| Compound | Space group | Case | Functional | Remark | (+/0) thermodynamic transition level above the valence band edge [eV] |
|---|---|---|---|---|---|
| LiBaAsSe<sub>3</sub> | P-3, No. 147 | V<sub>Se</sub> | ML-r2SCAN with HSE06 band edges | further charges may be stable | 0.99 |
| MgGeSb<sub>2</sub> | I-42d, No. 122 | V<sub>Sb</sub> | ML-DD-RSH-CAM | further charges may be stable | 0.17 |
| TlYS<sub>2</sub> | R-3m, No. 166 | F<sub>S</sub> | ML-r2SCAN+rVV10 with HSE06 band edges | further charges may be stable | 1.87 |
| Zn<sub>2</sub>SnSiN<sub>4</sub> | Pmn2<sub>1</sub>, No. 31 | Sb<sub>N</sub> | ML-r2SCAN with HSE06 band edges | further charges may be stable | 1.18 |
| barium orthosilicate (Ba<sub>2</sub>SiO<sub>4</sub>) | Pnma, No. 62 | Br<sub>O</sub> | ML-HSE06 hybrid DFT | further charges may be stable | 5.06 |
| TmV<sub>2</sub>Fe<sub>2</sub>NiSb<sub>3</sub> | C2/c, No. 15 | Ce<sub>Ni</sub> | ML-r2SCAN with HSE06 band edges | further charges may be stable; 4f levels left out | 0.67 |
| Zn4P6N12S | I-43m | Al on Zn's site | ML-HSE06 hybrid DFT | further charges may be stable | 5.11 |
| copper niobium sulfide (Cu<sub>3</sub>NbS<sub>4</sub>) | P-43m, No. 215 | Mg<sub>Cu</sub> | ML-HSE06 hybrid DFT | further charges may be stable | 1.82 |
| MgCuP | Pnma | interstitial Hg | ML-HSE06 hybrid DFT | further charges may be stable | 0.46 |
| Mg3ZnTe4 | P-43m | Dy on Mg's site | ML-HSE06 hybrid DFT | further charges may be stable; 4f levels left out | 2.59 |
| Be<sub>2</sub>Al<sub>6</sub>O<sub>11</sub> | P2<sub>1</sub>, No. 4 | Zr<sub>Be</sub> | ML-HSE06 hybrid DFT | further charges may be stable | 5.90 |
| BaZn(CO<sub>3</sub>)F<sub>2</sub> | P6<sub>3</sub>/m, No. 176 | Cl<sub>F</sub> | ML-HSE06 hybrid DFT | further charges may be stable | 1.02 |